Estimated by a model fitted to DFT

crystal & case & functional & result \\
\hline
monoclinic HfO2 & Nb on the Hf sublattice adjacent to substitutional Nb on the Hf site & surrogate HSE06 & defect-pair binding energy for Nb_Hf(0) + Nb_Hf(0) → Nb_Hf–Nb_Hf(0) 0.13 eV \\
SiC & As_int [-1], 4H & ML-predicted r2SCAN & kinetic barrier to long-range diffusion 1.9 eV \\